1. ScPd2Ga/Ge(100) contact: ML-DFT-r2SCAN interface energy E_int 0.53 J/m²
2. ErS/BP(110) contact: ML-DFT-r2SCAN interface energy E_int 1.12 J/m²